## Y2Se4O15 [P21/c], Zr on Y's site, in the growth that favours it most
ML-r2SCAN with HSE06 band edges results
remark: further charges may be stable
formation energy with Fermi level in mid gap: 1.16 eV

## SrAg2GeSeS3 [Cmcm, #63]
ML-r2SCAN results
hole mass: 0.50 m_e

## HfTh2P3Br2O12F [P-1]
ML-HSE06 results
predicted band gap: 5.15 eV

## SiS2 [Ibam, #72], point defect Cl_S
ML-HSE06 results
remark: further charges may be stable
transition level above valence band (+1/0): 2.07 eV